compound & symmetry & system & theory & remark & result \\
\hline
Zn2SiTe4 & I-42m & - & ML-r2SCAN+rVV10 & - & m_h (∥ ab) 0.54 m_e \\
ScNb2Fe3 & P4/mmm & - & ML-DFT (r2SCAN) & - & perceptual lightness L* 78.7 \\
elemental selenium & P3121 & point defect F_Se & ML-hybrid DFT (HSE06) & further charges may be stable & (+1/0) defect level below the bottom of the conduction band 1.24 eV \\
YCu3O4 & Pm-3n & - & ML-DFT (r2SCAN) & - & modulus of elasticity 141 GPa \\
La3ScO6 & Cmc21 & O vacancy, in the growth that favours it most & ML-r2SCAN with HSE06 band edges & further charges may be stable & ΔE_f(q = +1) with the Fermi energy at the VBM -3.40 eV \\
Sr3Cu5Ge3Pd10 & P2/m & - & ML-DFT (r2SCAN) & - & universal anisotropy 0.270 \\
ZrSc3Pt12 & P1 & point defect Vac_Pt^0, under platinum-rich conditions & ML-DFT (r2SCAN) & - & change in total magnetic moment 0.01 μB \\
MgGa4O7 & C2/c & at 300 K & ML-DFT (r2SCAN) & - & lattice thermal diffusivity (D_lat) 2.62 mm²/s \\
TlMoO2F3 & Imma & - & ML-r2SCAN+rVV10 & - & stiffness coefficient c44 10.7 GPa \\
SbP3Ru2O14 & R-3 & - & ML-DFT (r2SCAN) & - & frequency of the highest longitudinal optical (LO) mode at the Γ point 1165 cm^-1 \\
LaRhMn2 & P21/m & - & ML-DFT (r2SCAN) & - & interband contribution to ε_2 at 1.25 eV 31.1 \\
Nb5MgRu4 & P4/mmm & - & ML-DFT (r2SCAN) & - & shear-wave speed c_s 2.79 km/s \\